Rough figures, taken from calculations and perturbed at random

Crystal; Case; Functional; Remark; Result
monoclinic HfO2; Ca atom occupying a Hf lattice site neighboring an interstitial F atom; approximate HSE06; "Ca_Hf–F_i can rearrange into a lower defect; F_i can rearrange into a lower defect"; binding energy of the complex (> 0 is attractive) for (Ca_Hf-F_i)³⁻ from Ca_Hf²⁻ + F_i¹⁻ 0.17 eV
Si; substitutional Se atom neighboring an interstitial Cl atom; approximate HSE06; -; binding energy of the complex (> 0 is attractive) for Fermi level in the middle of the gap 1.22 eV
theta-Al2O3; Ga atom occupying an Al lattice site neighboring a N atom occupying an O lattice site; approximate HSE06; -; binding energy of the complex (> 0 is attractive) for neutral defects 0.65 eV